These calculated values have been blurred a little, so none is exact

monoclinic HfO2, nearest-neighbour pair of Mg occupying one Hf site and the O monovacancy | approximate HSE06 | binding energy (positive if they attract) (between neutral defects) 6.16 eV
Hf0.5Zr0.5O2 in hafnia's polar orthorhombic form, with Hf and Zr in alternate (001) planes, nearest-neighbor pair of a tungsten atom occupying a hafnium site and a silicon atom occupying a hafnium site | approximate HSE06 | 0/-1 level, VBM-referenced 4.41 eV
wurtzite GaN, N_i interstitial beside an extra, interstitial N atom | approximate HSE06 | Fermi-level-dependent binding energy at the valence band's top 0.95 eV
4H-SiC, nearest-neighbor pair of a missing silicon atom and arsenic at a silicon site | approximate HSE06 (remark: As_Si–v_Si can rearrange into a lower defect) | transition level above valence band (-2/-3) 2.92 eV